Estimates from a network trained on simulations for possibly hypothetical materials.

Calculations on amorphous zirconium lanthanum tellurium tungsten oxide (Zr0.39La0.22Te0.2W0.19O2.08) with ML-r²SCAN+rVV10 (remark: a learned potential made the glass) yield a density of 5.83 g/cm³. With ML-r²SCAN+rVV10 with HSE06 band edges, we obtain for P-31c Ti6O(10-10) on P63/mmc ScAl3C3(0001) (remark: this method failed a lab check) an electron barrier of 0.27 eV. Calculations on ZnSb(100) [Pbca] deposited on FeP2(101) [Pnnm] with ML-r²SCAN+rVV10 with HSE06 band edges yield a valence offset (film less substrate) of 0.55 eV. With ML-r²SCAN, we obtain for SrPr2O4 (Cmce) a mean electron effective mass of 0.69 m_e.